{"formula": "triclinic Ge8Se7Te", "sg": "P-1, no. 2", "case": "(10-2) face", "xc": "ML-r2SCAN+rVV10", "ionization potential (IP) [eV]": 5.04}
{"formula": "triclinic GaIr5O13Sc", "sg": "P-1, no. 2", "xc": "ML-r2SCAN+rVV10", "shear modulus G [GPa]": 92}
{"formula": "hexagonal Ca2Ga", "sg": "P-62c, no. 190", "xc": "ML-PBEsol", "intrinsic resistivity at 300 K [micro-ohm cm]": 133}
{"formula": "orthorhombic Co2F12HfPu", "sg": "Cmm2, no. 35", "xc": "ML-r2SCAN+U", "estimated bandgap [eV]": 1.28}
{"formula": "rhombohedral Ba2BrN", "sg": "R-3m, no. 166", "xc": "ML-r2SCAN+rVV10", "shear modulus G [GPa]": 21.6}
{"formula": "amorphous 46.8HfO2-15.8Ta2O5-26.6ZrO2-10.8Nb2O5 (mol%)", "xc": "ML-r2SCAN with HSE06's shift", "remark": "a learned potential made the glass; this method failed a lab check", "estimated Tauc gap energy E_T [eV]": 4.50}
{"formula": "Co(0001) on top of Sc-terminated ScB2(0001) (aluminium diboride structure)", "xc": "ML-r2SCAN+rVV10", "remark": "this method failed a lab check", "interface separation energy [J m⁻²]": 4.07}
{"formula": "interface of GaSb0.0625P0.9375 with AlP, pseudomorphic on GaAs(001)", "xc": "ML-HSE06 + spin-orbit coupling", "remark": "this method failed a lab check", "CBO (AlP − GaP0.9375Sb0.0625) [eV]": -0.40}
{"formula": "amorphous 79TeO2-21SiO2 (mol%)", "xc": "ML-r2SCAN+rVV10", "remark": "a learned potential made the glass", "mass density (ρ) [g/cm3]": 5.03}
{"formula": "Pnma Fe3C(110) on F-43m InP(110), fit 4", "xc": "ML-r2SCAN+rVV10 with HSE06 band edges", "remark": "this method failed a lab check", "electron barrier height [eV]": 0.25}
{"formula": "orthorhombic MgS3Sr2", "sg": "Pbam, no. 55", "xc": "ML-HSE06+D3", "formation energy per atom [eV/atom]": -2.06}
{"formula": "rhombohedral HfK12O19Te3Ti", "sg": "R-3m, no. 166", "xc": "ML-r2SCAN", "optical permittivity ε_opt": 3.04}